R-3m PdCoO2(01-12) on Fm-3m MnO(100)
functional: ML-r2SCAN+rVV10 with HSE06 band edges
remark: this method failed a lab check
electron barrier: 1.47 eV

P63/mmc Lu(0001) on P-3m1 MgO2H2(0001)
functional: ML-r2SCAN+rVV10 with HSE06 band edges
remark: this method failed a lab check
electron barrier: 1.38 eV

tetragonal MoO₂(100)/Sc₂O₃(100)
functional: ML-r2SCAN+rVV10 with HSE06 band edges
remark: this method failed a lab check
electron barrier: 2.71 eV

Cmcm Y3Ge4(001) on Pn-3m SiC2N4(100)
functional: ML-r2SCAN+rVV10 with HSE06 band edges
remark: this method failed a lab check
electron barrier: 2.56 eV

Sb(0001)/MgSb₂O₆(100)
functional: ML-r2SCAN+rVV10 with HSE06 band edges
remark: this method failed a lab check
electron barrier: -0.12 eV

V₃B₂(100)/In₄Se₃(010)
functional: ML-r2SCAN+rVV10 with HSE06 band edges
remark: this method failed a lab check
electron barrier: 0.06 eV

Au(111)/TaVO₅(100)
functional: ML-r2SCAN+rVV10 with HSE06 band edges
remark: this method failed a lab check
electron barrier: 0.05 eV

Ir₂P(110)/Y₂MoO₆(010)
functional: ML-r2SCAN+rVV10 with HSE06 band edges
remark: this method failed a lab check
electron barrier: 0.59 eV

Pt(110)/Zn₂V₂O₇(111)
functional: ML-r2SCAN+rVV10 with HSE06 band edges
remark: this method failed a lab check
electron barrier: 0.71 eV

Al(110)/VS₄(010)
functional: ML-r2SCAN+rVV10 with HSE06 band edges
remark: this method failed a lab check
electron barrier: 0.95 eV

Sn(101)/YNbO₄(010)
functional: ML-r2SCAN+rVV10 with HSE06 band edges
remark: this method failed a lab check
electron barrier: 0.81 eV

NiTe₂(0001)/GaAs(111)B
functional: ML-r2SCAN+rVV10 with HSE06 band edges
remark: this method failed a lab check
electron barrier: 1.13 eV